At the ML-DFT (r2SCAN) level, spinel MgNi2O4 shows an estimated band gap of 0.00 eV.
At the ML-r²SCAN+rVV10 level, monoclinic Na3 Np1 Te6 Y2 (space group #12) shows an estimated band gap of 1.14 eV.